Calculated results with some random noise added

| formula | space group | case | method | result |
|---|---|---|---|---|
| 2H-tungsten diselenide | P6₃/mmc, hexagonal | complex formed by a nitrogen atom occupying a selenium lattice site and an oxygen atom occupying a selenium lattice site | approximate HSE | binding energy (positive if they attract) (Fermi level at the valence band's top) 0.25 eV |
| HfO2 | Pca21 | F on O's site next to Sc on Hf's site | approximate HSE | binding energy (positive if they attract) (F_O(+1) + Sc_Hf(0) → F_O–Sc_Hf(+1)) 0.38 eV |
| ordered Hf₀.₅Zr₀.₅O₂ | Pc, monoclinic | complex formed by a gallium atom occupying a hafnium lattice site and a vacant oxygen site, ordered alloy | approximate HSE | binding energy (positive if they attract) (Ga_Hf(-1) + v_O(0) → Ga_Hf–v_O(-1)) 1.04 eV |
| zinc-blende gallium(III) phosphide | - | zinc hopping between interstitial positions, q=0 | approximate HSE | migration barrier (in all three dimensions) 1.38 eV |